1. chalcopyrite GaAlP2, silicon replacing phosphorus: ML-HSE06 hybrid DFT (remark: further charges may be stable) transition level above valence band (0/-1) 0.54 eV
2. Ca3Al2N4 (C2/c), interstitial Al: ML-r²SCAN with HSE06 band edges (remark: further charges may be stable) transition level above valence band (0/-1) 3.34 eV
3. ThO2 (P21/c), Cu on Th's site: ML-r²SCAN with HSE06 band edges (remark: further charges may be stable) transition level above valence band (0/-1) 1.35 eV
4. scandium tantalate (ScTaO4) (Pbcn, No. 60), interstitial tantalum: ML-DD-RSH-CAM (remark: further charges may be stable) transition level above valence band (0/-1) 5.39 eV
5. Ag2 In2 S1 Se3 (C2, No. 5), chromium replacing indium: ML-HSE06 hybrid DFT (remark: further charges may be stable) transition level above valence band (0/-1) 0.90 eV
6. As2 Be1 Si1 (I-42d, No. 122), titanium replacing beryllium: ML-HSE06 hybrid DFT (remark: further charges may be stable) transition level above valence band (0/-1) 1.67 eV
7. Ba2 O3 Sr1 (Immm, No. 71), germanium replacing oxygen: ML-HSE06 hybrid DFT (remark: further charges may be stable) transition level above valence band (0/-1) 2.65 eV
8. zinc thiogallate (ZnGa2S4) (I-4, No. 82), nitrogen replacing sulfur: ML-HSE06 hybrid DFT (remark: further charges may be stable) transition level above valence band (0/-1) 1.31 eV
9. Mg1 N2 Zn2 (P-3m1, No. 164), lithium replacing magnesium: ML-HSE06 hybrid DFT (remark: further charges may be stable) transition level above valence band (0/-1) 0.00 eV
10. Cu2 Ge1 In2 S5 (Cm, No. 8), nitrogen replacing sulfur: ML-r²SCAN with HSE06 band edges (remark: further charges may be stable) transition level above valence band (0/-1) 0.09 eV
11. Be2Si2As3P (C2), Li on Be's site: ML-r²SCAN with HSE06 band edges (remark: further charges may be stable) transition level above valence band (0/-1) 0.05 eV
12. Ba1 Hf2 O5 (C2/m, No. 12), zirconium replacing hafnium: ML-r²SCAN with HSE06 band edges (remark: further charges may be stable) transition level above valence band (0/-1) 4.94 eV
13. Ag1 Cr1 Hf1 S4 (Cm, No. 8), copper interstitial: ML-r²SCAN+rVV10 with HSE06 band edges (remark: further charges may be stable) transition level above valence band (0/-1) 1.81 eV
14. AlAsO4 (P3121), interstitial O: ML-HSE06 hybrid DFT (remark: further charges may be stable) transition level above valence band (0/-1) 3.84 eV
15. CaTe2O5 (P21/c), C on O's site: ML-HSE06 hybrid DFT (remark: further charges may be stable) transition level above valence band (0/-1) 3.24 eV
16. F2 Hf1 K2 O4 Zr1 (P21, No. 4), niobium replacing hafnium: ML-r²SCAN with HSE06 band edges (remark: further charges may be stable) transition level above valence band (0/-1) 4.60 eV
17. niobium oxynitride (NbON) (P21/c, No. 14), tungsten replacing niobium: ML-r²SCAN with HSE06 band edges (remark: further charges may be stable) transition level above valence band (0/-1) 2.73 eV
18. Cd2 Mg1 Te3 (Cc, No. 9), magnesium antisite on the tellurium site: ML-r²SCAN with HSE06 band edges (remark: further charges may be stable) transition level above valence band (0/-1) 1.86 eV
19. strontium metasilicate (SrSiO3) (Pm-3m, No. 221), carbon replacing oxygen: ML-r²SCAN with HSE06 band edges (remark: further charges may be stable) transition level above valence band (0/-1) 3.51 eV
20. As2 Ga1 In1 (P-4m2, No. 115), magnesium replacing gallium: ML-HSE06 hybrid DFT (remark: further charges may be stable) transition level above valence band (0/-1) 0.02 eV
21. Al1 In1 O5 Sn1 (C2/m, No. 12), silicon replacing aluminum: ML-DD-RSH-CAM (remark: further charges may be stable) transition level above valence band (0/-1) 5.83 eV
22. Al3 Ga1 O6 (R-3, No. 148), carbon replacing oxygen: ML-HSE06 hybrid DFT (remark: further charges may be stable) transition level above valence band (0/-1) 3.47 eV
23. Cd1 Mg2 S3 (Cc, No. 9), sulfur antisite on the cadmium site: ML-r²SCAN with HSE06 band edges (remark: further charges may be stable) transition level above valence band (0/-1) 2.24 eV
24. dicalcium plumbide (Ca2Pb) (Pnma, No. 62), boron replacing lead: ML-r²SCAN with HSE06 band edges (remark: further charges may be stable) transition level above valence band (0/-1) 0.03 eV
25. Mo1 O4 Zn2 (C2/c, No. 15), nitrogen replacing oxygen: ML-HSE06 hybrid DFT (remark: further charges may be stable) transition level above valence band (0/-1) 0.12 eV
26. tungsten telluride (WTe2) (P-6m2, No. 187), missing tellurium atom: ML-r²SCAN+rVV10 with HSE06 band edges (remark: further charges may be stable) transition level above valence band (0/-1) 0.96 eV
27. Nb2 O9 Sr4 (P63/m, No. 176), missing oxygen atom: ML-DD-RSH-CAM (remark: further charges may be stable) transition level above valence band (0/-1) 5.95 eV
28. strontium nitrate (Sr(NO3)2) (Pa-3, No. 205), lithium replacing strontium: ML-r²SCAN with HSE06 band edges (remark: further charges may be stable) transition level above valence band (0/-1) 2.16 eV
29. Pb2MgWO6 (Fm-3m), Pb on Mg's site: ML-HSE06 hybrid DFT (remark: further charges may be stable) transition level above valence band (0/-1) 3.52 eV
30. Sc2GeTe4 (C2/m), Al on Ge's site: ML-r²SCAN+rVV10 with HSE06 band edges (remark: further charges may be stable) transition level above valence band (0/-1) 0.63 eV
31. Br4 Li2 Mg1 (Cmmm, No. 65), copper replacing magnesium: ML-HSE06 hybrid DFT (remark: further charges may be stable) transition level above valence band (0/-1) 2.46 eV
32. In2GaP3 (Pmma), P on Ga's site: ML-HSE06 hybrid DFT (remark: further charges may be stable) transition level above valence band (0/-1) 1.58 eV